Estimated by a model fitted to DFT

1. monoclinic IGZO [P2/m], Sn–Sb defect pair (Sn_{Ga}–Sb_{Zn}), an ordered alloy: ML-HSE06 binding energy (positive if they attract) (Sb_Zn(+3) + Sn_Ga(+1) → Sb_Zn–Sn_Ga(+4)) -1 eV
2. bixbyite In2O3 [Ia-3], Mg on In's site next to interstitial Cr: estimated HSE06 binding energy (positive if they attract) (Fermi level at the conduction band's bottom) 0.89 eV
3. wurtzite gallium(III) nitride [P63mc], Zn–Y defect pair (Zn_{Ga}–Y_{Ga}): ML-estimated HSE06 binding energy (positive if they attract) (Y_Ga(0) + Zn_Ga(-1) → Y_Ga–Zn_Ga(-1)) 0.05 eV
4. β-Ga2O3 [C2/m], Ti on Ga's site next to interstitial Ga: ML-estimated HSE06 binding energy (positive if they attract) (Fermi level at the conduction band's bottom) 0.29 eV
5. rutile titania [P42/mnm], P–Ge defect pair (P_{O}–Ge_{Ti}): ML-predicted HSE06 binding energy (positive if they attract) (Ge_Ti(0) + P_O(-1) → Ge_Ti–P_O(-1)) 0.28 eV
6. zinc-blende aluminum arsenide, vacancy–Li defect pair (V_{Al}–Li_{Al}): ML-estimated HSE06 binding energy (positive if they attract) (Li_Al(-2) + v_Al(-1) → Li_Al–v_Al(-3)) -0.31 eV
7. diamond cubic Si [Fd-3m], I on Si's site next to interstitial Li: estimated HSE06 binding energy (positive if they attract) (I_Si(+2) + Li_i(+1) → I_Si–Li_i(+3)) -0.54 eV
8. C [Fd-3m], P on C's site next to interstitial K: ML-HSE06 binding energy (positive if they attract) (P_C(0) + K_i(+1) + 2 e⁻ → P_C–K_i(-1)) 1.41 eV
9. cubic gallium(III) arsenide, W–Cl defect pair (W_{Ga}–Cl_{As}): ML-estimated HSE06 binding energy (positive if they attract) (Cl_As(+2) + W_Ga(+1) → Cl_As–W_Ga(+3)) -0.03 eV
10. baddeleyite (zirconium oxide), H–As defect pair (H_{i}–As_{O}): surrogate HSE06 binding energy (positive if they attract) (As_O(-1) + H_i(-1) → As_O–H_i(-2)) 0.12 eV
11. monoclinic hafnium dioxide, N–N defect pair (N_{O}–N_{O}): estimated HSE06 binding energy (positive if they attract) (N_O(-1) + N_O(+2) → N_O–N_O(+1)) 2.34 eV
12. 4H-silicon carbide, Sb–Ga defect pair (Sb_{C}–Ga_{Si}): surrogate HSE06 binding energy (positive if they attract) (Ga_Si(0) + Sb_C(+1) → Ga_Si–Sb_C(+1)) 1.04 eV
13. rutile stannic oxide [P42/mnm], Ti–Si defect pair (Ti_{Sn}–Si_{Sn}): ML-HSE06 binding energy (positive if they attract) (between neutral defects) 0.13 eV
14. low quartz (silicon dioxide), vacancy–I defect pair (V_{Si}–I_{O}): estimated HSE06 binding energy (positive if they attract) (I_O(+1) + v_Si(-2) → I_O–v_Si(-1)) 7.14 eV
15. CuAu-type In0.5Ga0.5As, B–Al defect pair (B_{Ga}–Al_{In}), an ordered alloy: surrogate HSE06 binding energy (positive if they attract) (between neutral defects) -0.08 eV
16. zinc-blende cadmium telluride [F-43m], In–Fe defect pair (In_{Cd}–Fe_{Cd}): ML-estimated HSE06 binding energy (positive if they attract) (Fermi level at mid-gap) 0.11 eV
17. rhombohedral LaAlO3 [R-3c], In on La's site next to Mg on La's site: ML-predicted HSE06 binding energy (positive if they attract) (In_La(0) + Mg_La(-1) → In_La–Mg_La(-1)) 0.11 eV
18. beta-silicon nitride [P63/m], Zr–C defect pair (Zr_{Si}–C_{N}): ML-predicted HSE06 binding energy (positive if they attract) (C_N(-1) + Zr_Si(-1) → C_N–Zr_Si(-2)) -1.01 eV
19. 2H-molybdenum(IV) sulfide [P63/mmc], Sr–Hf defect pair (Sr_{Mo}–Hf_{Mo}): estimated HSE06 binding energy (positive if they attract) (between neutral defects) 0.92 eV
20. monoclinic ordered Hf0.5Zr0.5O2 [Pc], K–Te defect pair (K_{i}–Te_{O}), an ordered alloy: surrogate HSE06 binding energy (positive if they attract) (Te_O(-2) + K_i(-1) → Te_O–K_i(-3)) 0.54 eV
21. zinc-blende boron nitride, Ti–Si defect pair (Ti_{B}–Si_{N}): surrogate HSE06 binding energy (positive if they attract) (Si_N(0) + Ti_B(+1) → Si_N–Ti_B(+1)) 0.59 eV
22. periclase (magnesia), Y–Be defect pair (Y_{Mg}–Be_{Mg}): estimated HSE06 binding energy (positive if they attract) (between neutral defects) 1.01 eV
23. α-Al2O3 [R-3c], S on O's site next to interstitial O: ML-estimated HSE06 binding energy (positive if they attract) (S_O(+1) + O_i(0) → S_O–O_i(+1)) 1.6 eV
24. wurtzite AlN [P63mc], Be on Al's site next to Nb on Al's site: ML-predicted HSE06 binding energy (positive if they attract) (Be_Al(-1) + Nb_Al(0) → Be_Al–Nb_Al(-1)) 0.21 eV